Estimated by a model fitted to DFT

alpha-Al2O3, Be atom occupying an Al site paired with a Cu interstitial by ML-estimated HSE06 → reaction energy gain for Be_Al(0) + Cu_i(+2) → Be_Al–Cu_i(+2) 1.74 eV
diamond cubic Si (Fd-3m), Sb_Si-Se_Si complex by estimated HSE06 (remark: shallow levels aren't counted) → +2/+1 ionization level above the VBM 0.02 eV